# Surrogate-model predictions for possibly hypothetical materials

With ML-DFT-r2SCAN, we obtain for Sr3GaNi9Ir7 (space group Cmmm) an interband ε_2 at 3 eV of 13.

With ML-r2SCAN+rVV10, we obtain for a neutral missing Te atom in Mg₂Sc₂Te₅ (space group P3̄m1, no. 164) (μ_Te at the Te-rich limit) a total moment difference (final − initial) of 0.0 Bohr magnetons.